Wherever a method is named below, the value is a machine-learned estimate of what it would give, not a calculation or measurement. Some random noise has been added.

The value we adopt for the estimated r2SCAN segregation energy per atom (most stable interface position minus a position inside the semiconductor) of substitutional P on the Ge site at the plane of contact between Ag and Ge(110) (remark: an idealized interface) is -1.17 eV.
The short answer is that the estimated r2SCAN segregation energy (dopant energy at the best interface site minus that inside the semiconductor) for the vanadium interstitial at the Ge(001) face beneath a layer of Yb3Si5 (AlB2 type with ordered vacancies) (remark: an idealized interface) is about -1.9 eV.
With the estimated r2SCAN functional, the segregation energy per atom (most stable interface position minus a position inside the semiconductor) for the Cd/Si(110) interface with one W atom in an interstitial position (remark: an idealized interface) works out to about -1.0 eV.
Evaluating the energy of segregation (dopant at the optimal interface site minus dopant in the semiconductor) for Sb at a site normally held by Si placed at the Hf5Ge3-on-SiGe(001) interface (remark: an idealized interface) with estimated r2SCAN gives -0.57 eV.
